A fitted model's guesses (not first-principles results):

Crystal, Space group, Method, Remark, Highest optical phonon frequency at Γ [cm^-1]
NdGd3Zr4O14, P2/c, ML-PBEsol, without LO-TO splitting, 737
trigonal MnCu2SiTe2S2, P-3, ML-r2SCAN, without LO-TO splitting, 506
tetragonal Y38Ta5Ge4Ru8, P4mm, ML-r2SCAN, without LO-TO splitting, 215
orthorhombic Y4HfO8, Pnma, ML-r2SCAN, without LO-TO splitting, 715
rhombohedral SnP2S6, R3, ML-r²SCAN+rVV10, without LO-TO splitting, 571
monoclinic AlV2CrGa3O10, Pm, ML-r²SCAN+U, without LO-TO splitting, 759
SrCd2Sb2, P-3m1, ML-r²SCAN+rVV10, without LO-TO splitting, 146
tetragonal BaFe2PtO5, P4/mbm, ML-r2SCAN, without LO-TO splitting, 710
InAgMgF6, P42nm, ML-r2SCAN, without LO-TO splitting, 541
monoclinic Ca2LuBiBr2O4, P2_1/m, ML-r2SCAN, without LO-TO splitting, 627
rhombohedral RaPb2(CO3)2F2, R-3m, ML-r²SCAN+rVV10, without LO-TO splitting, 1432
monoclinic Sr3CaAg8S8, Cc, ML-r2SCAN, without LO-TO splitting, 317
BaPbBe2(BO3)2F2, P-3, ML-r2SCAN, without LO-TO splitting, 1266
rhombohedral SrIrCl6, R3m, ML-r²SCAN+rVV10, without LO-TO splitting, 347
ScIrSeO2, Pnma, ML-HSE06+D3, without LO-TO splitting, 627
tetragonal Ga4Si7GeAu4, I-42m, ML-r2SCAN, without LO-TO splitting, 415
monoclinic Fe2RhBO6, Cc, ML-r²SCAN+U, without LO-TO splitting, 1040
tetragonal SrV4O9, P4/n, ML-r²SCAN+U, without LO-TO splitting, 1032
monoclinic BaS2O5, C2/c, ML-HSE06, without LO-TO splitting, 1176
triclinic Ge15VO32, P1, ML-r²SCAN+U, without LO-TO splitting, 924
monoclinic RbLaO(Fe2O7), P2_1/c, ML-r²SCAN+U, without LO-TO splitting, 1054
triclinic LiO(SO4), P-1, ML-r2SCAN, without LO-TO splitting, 1405
CaTe3Pb2, R-3m, ML-r2SCAN, without LO-TO splitting, 180
Sc6C2OS3, C2/m, ML-r2SCAN, without LO-TO splitting, 560